## a-Al0.87W0.13O1.69
ML-r²SCAN+rVV10 results
remark: a learned potential made the glass
elastic modulus: 132 GPa

## amorphous Sc58Fe25La17 oxide
ML-r²SCAN+rVV10 results
remark: a learned potential made the glass
formation energy per atom (E_form): -3.4 eV per atom

## In0.3125Ga0.6875Sb/In0.3125Al0.6875As0.375Sb0.625 on AlAs0.1875Sb0.8125(001)
ML-HSE06 + SOC results
remark: this method failed a lab check
CBO (second layer relative to the first layer): 0.4 eV

## SrSc3As2P (space group P4/nmm), (100) surface
ML-r2SCAN meta-GGA results
work function φ: 3.3 eV

## film of WB on AlGaN2 (0001)
ML-r²SCAN with HSE06 band edges results
remark: this method failed a lab check
n-type Schottky barrier height: 2.3 eV

## monolayer HfS2 on NiSi2(111)
ML-r²SCAN+rVV10 with HSE06 band edges results
remark: this method failed a lab check
n-type Schottky barrier height: 0.3 eV

## AgBa(SeO4)2 (space group P1)
ML-r²SCAN+U results
remark: without LO-TO splitting
highest optical phonon frequency at Γ: 921 cm-1

## Fm-3m Al(111) on P4/nmm BaHfN2(001)
ML-r²SCAN+rVV10 with HSE06 band edges results
remark: this method failed a lab check
n-type Schottky barrier height: 1.3 eV

## Sb3Ga2Bi7 (space group P2/m)
ML-r2SCAN meta-GGA results
predicted bandgap: 0.0 eV

## tugtupite (Na4BeAlSi4O12Cl), for T = 300 K
ML-r2SCAN meta-GGA results
phonon thermal conductivity of the isotopically pure crystal: 3 W m⁻¹ K⁻¹

## PtAsO4 (space group I41md), neutral As vacancy, As-rich
ML-r2SCAN meta-GGA results
ΔE_f: 2.0 eV

## MoSSe monolayer (Se side down) on an IrO2 (110) electrode
ML-r²SCAN+rVV10 with HSE06 band edges results
remark: this method failed a lab check
n-type Schottky barrier height: 1.7 eV

## R-3m PdCoO2(01-15) on R-3m RbNdSe2(0001)
ML-r²SCAN+rVV10 results
remark: this method failed a lab check
separation work: 0.5 J/m2

## a-Al0.6Ta0.21La0.15Si0.04O1.73
ML-HSE06 hybrid DFT results
remark: a learned potential made the glass
predicted E_g (with band tails): 5.2 eV

## Sr6Ca3Ir(001) surface (space group Cmcm)
ML-RPBE results
DFT-RPBE adsorption energy E_ads of H: -0.6 eV

## a-SiO2/(Gd,Tm)O_x/a-HfO2 (Gd:Tm = 50:50 in the interlayer)
ML-r2SCAN meta-GGA results
remark: a learned potential made the glass; this method failed a lab check; the HfO2 is largely crystalline
V_t shift: -0.35 V

## Sr2Sn3O8 (space group Pmmn)
ML-r2SCAN meta-GGA results
ε_∞ (r2SCAN): 3.4

## CaMgAu6 (space group Pmm2), (132) surface
ML-r2SCAN meta-GGA results
work function φ: 4.1 eV

## monolayer antimonene on Cr(100)
ML-r²SCAN+rVV10 results
rigid work of separation: 4.1 J/m2

## KTa0.5Nb0.5O3/PbTiO3 on KNbO3(001)
an ML model of a dielectric-dependent hybrid + SOC results
remark: this method failed a lab check
CBO (second layer relative to the first layer): 0.2 eV

## PbTi0.75Hf0.25O3/SrHfO3 interface on BiYO3(001)
an ML model of a dielectric-dependent hybrid + SOC results
remark: this method failed a lab check
CBO (second layer relative to the first layer): 2.6 eV

## Al2Cr3O12(031) surface (space group Imm2), from the bulk band edges
ML-r2SCAN meta-GGA results
ionization energy: 8.6 eV

## CsCaBr3 (space group P21/m)
ML-r²SCAN+rVV10 results
conduction-band effective mass: 0.4 m₀

## Ga4SiO8 (space group C2/m), F-for-O substitution
ML-HSE06 hybrid DFT results
remark: further charges may be stable
(+/0) CTL above the VBM: 4.3 eV

## Sr4Te3Cl2 (space group P-3m1)
ML-r²SCANh results
optical permittivity ε_opt: 4.2

## Ga2AsP (100) (P-4m2) [zincblende (110)]/RuAl2 (101) (Fddd) stack
ML-r²SCAN+rVV10 results
remark: this method failed a lab check
separation work: 1.8 J/m2

## amorphous Y62Ni38 oxide
ML-r²SCAN+rVV10 results
remark: a learned potential made the glass
ρ: 5.3 g/cm^3

## Al5Cu3P6S20 (space group P1)
ML-r²SCAN+rVV10 results
predicted bandgap: 2.3 eV

## Mg2NbIr3 (space group Cmmm)
ML-r2SCAN meta-GGA results
predicted bandgap: 0.0 eV

## PmTh3Zn12(01-15) surface (space group R3m)
ML-r2SCAN meta-GGA results
E_surf: 1.2 J/m2

## Cd(0001) on BeAl2O4(100) (olivine structure)
ML-r²SCAN+rVV10 with HSE06 band edges results
n-type Schottky barrier height: 4.6 eV

## film of Ti3Rh5 on GaN (000-1)
ML-r²SCAN with HSE06 band edges results
remark: this method failed a lab check
n-type Schottky barrier height: 1.0 eV